Surrogate-model predictions

Q: What does ML-r2SCAN+rVV10 give for monoclinic HfO2(10-1) grown on rhombohedral RbHoSe2(10-11)?
A: The interfacial work of separation is 0.87 J/m².

Task: estimate the ML-r2SCAN+rVV10 result for fcc Pt(111) grown on hexagonal Tc(10-10).
Answer: interfacial work of separation 5.18 J/m²

Q: What does ML-r2SCAN+rVV10 give for R-3m Ba2NF(10-14) on I-42d CuGaSe2(110)?
A: The interfacial work of separation is 0.77 J/m².

Task: estimate the ML-r2SCAN+rVV10 result for fcc Pb(111) grown on wurtzite-stannite Cu2MgSiSe4(110) (remark: this method failed a lab check: work of separation).
Answer: interfacial work of separation 0.39 J/m²

Task: estimate the ML-r2SCAN+rVV10 result for tetragonal CuInS2(110) grown on monoclinic Cu2GeSe3(010).
Answer: interfacial work of separation 1.21 J/m²

Task: estimate the ML-r2SCAN+rVV10 result for hexagonal YCu5(0001) grown on tetragonal SrAu2O4(110) (remark: this method failed a lab check: work of separation).
Answer: interfacial work of separation 4.25 J/m²

Q: What does ML-r2SCAN+rVV10 give for a Na(110)/NbN(001) stack (remark: this method has passed no lab check, and failed one on pairs that react)?
A: The interfacial work of separation is 0.76 J/m².

Q: What does ML-r2SCAN+rVV10 give for a Ni(111)/Mo-terminated Mo2B(001) stack (remark: this method has passed no lab check, and failed one on pairs that react)?
A: The interfacial work of separation is 4.94 J/m².

Task: estimate the ML-r2SCAN+rVV10 result for an AgMg(110)/TaN-terminated ε-TaN-type TaN(0001) stack (remark: this method has passed no lab check, and failed one on pairs that react).
Answer: interfacial work of separation 2.32 J/m²

Q: What does ML-r2SCAN+rVV10 give for a Li(110)/NbSi2(0001) stack (remark: this method has passed no lab check, and failed one on pairs that react)?
A: The interfacial work of separation is 2.04 J/m².

Task: estimate the ML-r2SCAN+rVV10 result for cubic YPd3(111) grown on tetragonal Ba3In2O6(001) (remark: this method failed a lab check: work of separation).
Answer: interfacial work of separation 1.41 J/m²

Q: What does ML-r2SCAN+rVV10 give for cubic Ti2C(110) grown on antifluorite Mg2Si(110) (remark: this method failed a lab check: work of separation)?
A: The interfacial work of separation is 2.94 J/m².